Predictions of a model fitted to DFT for materials that may not exist (not simulated directly):

ML-DFT-r2SCAN predicts that the (1 0 3) surface plane of Al2 Ni2 Sn1 (space group I4/mmm) has a work function Φ of 4.39 eV.
ML-DFT (LDA) gives the (10-12) surface plane of Sb7 Te1 (space group P3m1) a surface energy γ of 0.40 J/m².
ML-DFT-HSE06 gives a fluorine vacancy (VF) in Cs1 F6 K3 Rb2 (space group C2/m) (remark: further charges may be stable) a transition level ε(+1/0) measured from the VBM of 6.02 eV.
ML-DFT-r2SCAN gives ordered Ba0.4Sr0.6Sc3As3 (space group P63/mmc) a formation energy per atom of -1.40 eV atom⁻¹.